Machine-learning estimates, not calculations

| compound | theory | work of separation [J/m^2] |
|---|---|---|
| tetragonal IrO2(110)/hexagonal Pt2Ge(10-10) | ML-predicted r²SCAN+rVV10 | 2.2 |
| cubic Mo3Si(100)/cubic Co(100) | ML-predicted r²SCAN+rVV10 | 4.8 |